Task: estimate the ML-r²SCAN+rVV10 result for amorphous titanium tin sodium oxide (Sn/(Ti+Sn+Na) = 0.15, Na/(Ti+Sn+Na) = 0.12) (remark: a learned potential made the glass).
Answer: E_form -3.0 eV per atom